Surrogate-model predictions

{"compound": "RbCl(100) [Fm-3m] covered by ScNi2(100) [Fd-3m]", "method": "surrogate r2SCAN+rVV10", "remark": "this method failed a lab check: work of separation", "ideal work of separation [J/m^2]": 0.9}